According to ML-HSE06 on a learned potential's paths, vacancy-mediated oxygen self-diffusion in NpB2O6 in C2, #5 (ion charge: -2, path: the easiest) has an E_m of 0.68 eV.
According to ML-HSE06 on a learned potential's paths, vacancy-mediated actinium self-diffusion in AcV3O9 in P21/m, #11 (ion charge: 3, path: the easiest) has an E_m of 2.35 eV.
According to ML-HSE06 on a learned potential's paths, indium hopping between interstitial positions in ZnInGaTeS3 in P1, #1 (ion charge: 1, path: the easiest) has an E_m of 0.76 eV.
According to ML-r²SCAN+rVV10 on a learned potential's paths, vacancy-mediated selenium self-diffusion in Sb8Se9 in R-3m, #166 (path: the easiest) has an E_m of 1.04 eV.
At the ML-r²SCAN+rVV10 on a learned potential's paths level, Tl migration by the interstitial mechanism in Tl3NbS4 in I-43m (charge: 1, path: the easiest) shows an E_m of 0.06 eV.
At the ML-r²SCAN on a learned potential's paths level, vacancy-mediated oxygen self-diffusion in Nb2O4(CO3) in P-1, #2 (ion charge: 2, path: the easiest) shows an E_m of 0.92 eV.
At the ML-r²SCAN on a learned potential's paths level, vacancy-mediated praseodymium self-diffusion in Pr2GaC2 in P4/mbm, #127 (path: the easiest) shows an E_m of 1.69 eV.
At the ML-r²SCAN+rVV10 on a learned potential's paths level, copper hopping between interstitial positions in La3CuBiSe7 in P63, #173 (ion charge: 1, path: the easiest) shows an E_m of 0.31 eV.
At the ML-r²SCAN on a learned potential's paths level, vacancy-mediated scandium self-diffusion in Sc4V6C9 in P2/m, #10 (path: the easiest) shows an E_m of 2.67 eV.
According to ML-r²SCAN on a learned potential's paths, vacancy-mediated magnesium self-diffusion in LiNbO3-type MgSiO3 (ion charge: 2, path: the easiest) has an E_m of 2.15 eV.
According to ML-HSE06 on a learned potential's paths, vacancy-mediated silver self-diffusion in AgAl3P2Te2 in P-4m2, #115 (ion charge: 1, path: the easiest) has an E_m of 0.37 eV.
According to ML-r²SCAN+rVV10 on a learned potential's paths, platinum hopping between interstitial positions in MgCd7Pt8 in F-43m, #216 (path: the easiest) has an E_m of 0.75 eV.
According to ML-r²SCAN on a learned potential's paths, vacancy-mediated yttrium self-diffusion in Y2Sn in Pnma, #62 (path: the easiest) has an E_m of 0.79 eV.
At the ML-r²SCAN on a learned potential's paths level, vacancy-mediated magnesium self-diffusion in MgGeAs2 in I-42d, #122 (ion charge: 2, path: the easiest) shows an E_m of 0.68 eV.
According to ML-HSE06 on a learned potential's paths, Sr migration by the vacancy mechanism in SrMo(PO4)2 in P-1 (charge: 2, path: the easiest) has an E_m of 1.89 eV.
At the ML-r²SCAN on a learned potential's paths level, Ga migration by the interstitial mechanism in YNb2Ga in Pmma (path: the easiest) shows an E_m of 0.55 eV.